{"formula": "AlBi₂SbTe₆S(20-1) slab", "sg": "C2", "case": "from the bulk band edges", "xc": "ML-HSE06 hybrid DFT", "ionization potential (IP) [eV]": 5.27}
{"formula": "amorphous 70.1ZnO–13Ga₂O₃–16.9WO₃ (mol%)", "xc": "ML-r²SCAN with HSE06's shift", "remark": "a learned potential made the glass; this method failed a lab check", "predicted Tauc band gap [eV]": 3.54}
{"formula": "Sn₃S₄(31-1) slab", "sg": "C2/m", "xc": "ML-r2SCAN meta-GGA", "specific surface energy [J/m2]": 0.16}
{"formula": "Ba₇Y₂CrMo₄O₂₁", "sg": "C2", "xc": "ML-r²SCAN+U and HSE06", "static εr": 28.3}
{"formula": "La₂MgSnO₆", "sg": "P2₁/c", "xc": "ML-r²SCAN, without spin-orbit coupling, over all directions", "electron effective mass [m₀]": 0.67}
{"formula": "Sc₃InS₆", "sg": "R3", "case": "zirconium atom occupying an indium lattice site", "xc": "an ML model of the study of a defect (r²SCAN+rVV10, against HSE06's band edges, with one trapped carrier's self-interaction removed)", "remark": "further charges may be stable", "energy of formation of the defect with the Fermi energy at the gap centre, in the growth limit that favours it [eV]": -0.31}
{"formula": "La4Mg3Pd", "sg": "P4/mmm", "xc": "ML-r2SCAN meta-GGA", "plasma energy ħω_p [eV]": 3.01}
{"formula": "PtNb₄S₈(0001) slab", "sg": "P6₃/mmc", "xc": "ML-r2SCAN meta-GGA", "adsorption energy of OH calculated with the r²SCAN functional [eV]": 0.26}
{"formula": "CsBa₂PuO₆", "sg": "P2₁/c", "xc": "ML-r²SCAN+U and HSE06", "static εr": 14.6}
{"formula": "hexagonal MoS₂ (0001)/tetragonal CuAl₂ (211) interface", "xc": "ML-r²SCAN+rVV10", "remark": "this method failed a lab check", "work of separation (WoS) [J/m2]": 0.62}
{"formula": "amorphous Si23Ge13Te64", "xc": "ML-r²SCAN+D3", "remark": "a learned potential made the glass", "per-atom formation energy [eV per atom]": 0.04}
{"formula": "CsSmMnSe3", "sg": "Cmcm", "xc": "ML-r²SCAN+rVV10", "remark": "4f levels left out", "predicted electronic band gap [eV]": 2.10}
{"formula": "W (110)/TaN (10−10) (tungsten carbide structure)", "xc": "ML-r²SCAN+rVV10", "remark": "this method failed a lab check", "interfacial cleavage energy [J/m2]": 3.68}
{"formula": "Na₂₁In₇Ge₃Mo₂O₃₃", "sg": "R-3", "xc": "ML-r²SCAN+rVV10", "B0 [GPa]": 93}
{"formula": "Hf₆Ni₅Al", "sg": "Immm", "xc": "ML-r2SCAN meta-GGA", "predicted electronic band gap [eV]": 0.00}
{"formula": "tetragonal PbClF (001)/trigonal Si₃N₄ (10-10)", "xc": "ML-r²SCAN+rVV10 with HSE06 band edges", "valence-band offset (PbClF minus Si₃N₄) [eV]": -1.25}
{"formula": "Al₀.₆₂₅Ga₀.₃₇₅N/In₀.₁₂₅Ga₀.₈₇₅N on a (0001) AlN substrate", "xc": "ML-HSE06 with spin–orbit coupling", "remark": "this method failed a lab check", "conduction-band offset (In₀.₁₂₅Ga₀.₈₇₅N minus Al₀.₆₂₅Ga₀.₃₇₅N) [eV]": -1.18}
{"formula": "Cr₃B₃P₇O₁₂", "sg": "Imma", "xc": "ML-HSE06 hybrid DFT", "predicted electronic band gap [eV]": 1.03}
{"formula": "K₃Pb₂NpS₆", "sg": "C2/m", "xc": "ML-r²SCAN+rVV10", "electron effective mass [m₀]": 10.9}
{"formula": "Cr₂NiMgZn₄", "sg": "Amm2", "xc": "ML-r2SCAN meta-GGA", "shear elastic modulus [GPa]": 46.3}
{"formula": "K₂Sn₂Se₃", "sg": "P4cc", "case": "temperature: 300", "xc": "ML-r2SCAN meta-GGA", "κL (avg., isotopically pure, 300 K, r2SCAN-BTE) [W m-1 K-1]": 0.47}
{"formula": "Ni₅InAl₂", "sg": "I4/mmm", "xc": "ML-r2SCAN meta-GGA", "B0 [GPa]": 174}
{"formula": "TaPt₃(31-1) slab", "sg": "C2/m", "xc": "ML-r2SCAN meta-GGA", "work function [eV]": 5.09}
{"formula": "Ge₄Te₃Se", "sg": "C2", "xc": "ML-r²SCAN+rVV10", "hole mass [m₀]": 0.167}